* (211)-oriented AlAu5Mg2 surface (Pbam, #55): ML-r2SCAN electron work function 4.50 eV
* (110)-oriented OSb3Sr6 surface (Cmc21, #36): ML-r2SCAN+rVV10 electron work function 2.62 eV